Surrogate-model predictions

- tetragonal Hf₃Si₂ (100)/cubic Rb₂PtCl₆ (100): ML-predicted r2SCAN+rVV10 (remark: this method failed a lab check: work of separation) work of separation 1.01 J/m²
- Im-3m W(110) on I4/mcm TiSb2(101): ML-predicted r2SCAN+rVV10 work of separation 3.58 J/m²
- cubic VTc (111)/monoclinic LuNbO₄ (010): ML-predicted r2SCAN+rVV10 (remark: this method failed a lab check: work of separation) work of separation 1.56 J/m²
- P6/mmm LaGa2(10-12) on P4/mmm MnPt(110): ML-predicted r2SCAN+rVV10 work of separation 2.78 J/m²
- trigonal CaO₂H₂ (0001)/monoclinic Y₂Si₂O₇ (010): ML-predicted r2SCAN+rVV10 work of separation 1.13 J/m²
- Pm-3m NbRh3(110) on Fm-3m Ni(100): ML-predicted r2SCAN+rVV10 work of separation 4.28 J/m²
- cubic Ir₃Ge₇ (110)/tetragonal FePt (101): ML-predicted r2SCAN+rVV10 work of separation 2.76 J/m²
- cubic ErSb (100)/cubic SrPd₂ (100): ML-predicted r2SCAN+rVV10 work of separation 1.75 J/m²
- cubic Ta₃Al₂C (110)/orthorhombic NiB (110): ML-predicted r2SCAN+rVV10 work of separation 4.69 J/m²
- tetragonal MnAl (001)/orthorhombic AlInN₂ (100) [wurtzite (11-20)]: ML-predicted r2SCAN+rVV10 (remark: this method failed a lab check: work of separation) work of separation 2.69 J/m²
- hexagonal MoC (101̄1)/cubic TiNiSn (110): ML-predicted r2SCAN+rVV10 (remark: this method failed a lab check: work of separation) work of separation 3.48 J/m²
- cubic Al (111)/trigonal Li₂CeP₂ (101̄1): ML-predicted r2SCAN+rVV10 (remark: this method failed a lab check: work of separation) work of separation 1.12 J/m²
- trigonal SiTe₂ (0001)/hexagonal Mg (101̄0): ML-predicted r2SCAN+rVV10 work of separation 1.16 J/m²
- 4H SiC (101̄0)/orthorhombic AgCu₂PS₄ (110): ML-predicted r2SCAN+rVV10 work of separation 1.85 J/m²
- cubic Rh₂P (100)/cubic SrTiO₃ (100): ML-predicted r2SCAN+rVV10 (remark: this method failed a lab check: work of separation) work of separation 3.28 J/m²
- cubic Pb (110)/TaN (112̄0) (P6̄m2): ML-predicted r2SCAN+rVV10 work of separation 2.08 J/m²